To the reader: each result here is what a machine-learned model estimates the named functional would give, not a calculation or measurement. Some random noise has been added.

The short answer is that the ML-DFT-HSE06 pair binding energy for neutral pair from neutral constituents (> 0 is attractive) for the Sn-S pair (Sn_B–S_N) in BN (F-43m) is -0.51 eV.
Our ML-r²SCAN+rVV10 estimate of the interfacial work of separation for Ag(111) on MoO2(010) (tugarinovite structure) with Cl impurities at 1.2e15 cm⁻² trapped beneath the film (remark: this method has passed no lab check, and failed one on pairs that react) is 1.2 J m⁻².
As for one C atom in an interstitial position at the buried interface of Re-covered Si(100) (remark: an idealized interface), the solute segregation energy (energy with the dopant at its preferred interface site less that with it in the semiconductor) with ML-DFT-r2SCAN comes out at -3.5 eV.
This section concerns a fluorine–silver defect pair (F_O–Ag_Si) in quartz (silica) (#154), whose binding energy E_b (positive = bound) for neutral pair from neutral constituents in ML-DFT-HSE06 is about 6.1 eV.
The table lists the ML-DFT-r2SCAN work of separation for the Pt(001)/SiO2(111) (α-cristobalite structure) interface with an amount of C equivalent to 0.79 ML (remark: not checked against measurements) as 0.1 J m⁻².
This section concerns tin on the silicon site neighboring palladium in an interstitial position (Sn(Si)–Pd(i)) in 3C-SiC, whose binding energy (positive if they attract) (between neutral defects) in ML-DFT-HSE06 is 0.5 eV.
For a system consisting of one Pd atom in an interstitial position at an interface site in the HfRh3 (relaxed from COD 1537856)/Si(110) stack (remark: an idealized interface), the ML-DFT-r2SCAN segregation energy is -1.87 eV.
With exchange and correlation described by ML-DFT-HSE06, the complex binding energy for neutral pair from neutral constituents (positive if bound) for the carbon–antimony complex (C_Si–Sb_Si) in zinc blende Si0.5Ge0.5 (an ordered alloy) is 0.5 eV.
Our ML-DFT-HSE06 estimate of the binding energy (positive if they attract) (between neutral defects) for a nearest-neighbor Fe_i–Sn_Si pair in alpha-quartz SiO2 (P3221, no. 154) is about 1.1 eV.
In this work, the segregation energy for an interface between TaSi2 and Ge(110) containing one B atom in an interstitial position (remark: an idealized interface) at the ML-DFT-r2SCAN level is -2.88 eV.
The ML-DFT-HSE06 functional places the pair binding energy for neutral defects (positive if bound) for a vacancy on the Hf sublattice adjacent to W on the Hf site in hafnon (HfSiO4) at about 4.2 eV.
As for substitutional Se on the Si site placed at the TaB-on-Si(110) interface (remark: an idealized interface), the best-site segregation energy with ML-DFT-r2SCAN comes out at about -2.29 eV.
The short answer is that the ML-DFT-HSE06 binding energy (positive = bound) for neutral defects for the (Cl_{C} + Nb_{i}) complex in diamond (C) is 3.90 eV.
Applied to a vacant site bordered by one Al and one Se in substitutional positions in diamond cubic Si (Fd-3m), ML-DFT-HSE06 gives the full dissociation energy (cost of separating the cluster into a vacancy and individual dopants, all neutral) as 4.3 eV.
With ML-DFT-HSE06, the trapping energy (energy released when the neutral cluster binds one more neutral interstitial) for a single O interstitial held at a single P2V defect in diamond cubic Si (Fd-3m, #227) is 2.60 eV.
